Machine-learning estimates for known or invented materials.

[ML-HSE06] Ca3Mn12Sn16VTe48 in Fmm2: energy of the lowest non-ferromagnetic order relative to the ferromagnetic state = -6 meV per magnetic atom
[ML-r²SCAN] CuPtO3 in P-1: mh* (DOS) = 5.8 m_0
[ML-HSE06] Li7H8Cl3N4ORe in P-1: estimated smallest same-k valence-to-conduction gap with SOC = 3.36 eV
[ML-r²SCAN] Co3Pt4 in Pa-3: elastic modulus (E) = 232 GPa
[ML-r²SCAN] Zr4TiNi in P4/mcc: imaginary part of the dielectric constant due to interband transitions at 5 eV = 7.99
[ML-r²SCAN] Ag4Pt2V3 in C2/m: unscreened Drude plasma energy = 2.73 eV
[ML-r²SCAN] Mg6MnPd5 in Cmmm: cohesive energy including spin-orbit coupling = 3.41 eV per atom
[ML-r²SCAN] YZn12 in I4/mmm: AU = 0.157
[ML-r²SCAN+rVV10 shifted to the HSE06 gap] UClBr3 in C2/m: direct-transition absorption onset at α = 10 × 10⁴ cm⁻¹ = 3.86 eV
[ML-r²SCAN] Fe2PdGa in Fm-3m: Fermi velocity vF (rms) = 6.33 ×10⁵ m/s
[ML-r²SCAN+rVV10 shifted to the HSE06 gap] KN2SeO2F5 in P2_1/m: direct-transition absorption onset at α = 1 × 10⁴ cm⁻¹ = 5.06 eV
[ML-r²SCAN] Ba2PtGa4 in Amm2: reflectivity at the bottom of the spectral dip = 42.0 %
[ML-HSE06] HfZrTiCd3N6 in C2: Δn = 0.209
[ML-r²SCAN] Co2PdSi2 in P4/mbm: imaginary part of the dielectric constant due to interband transitions at 1 eV = 26.4
[ML-r²SCAN+rVV10 with HSE06 band edges] SiAsTe3 in R-3, N on the Te site (remark: further charges may be stable): (0/1-) thermodynamic transition level below the conduction band edge = 1.08 eV
[ML-r²SCAN] InSnP3 in Pnma: vibrational contribution to the free energy at 100 K = 33.8 meV/atom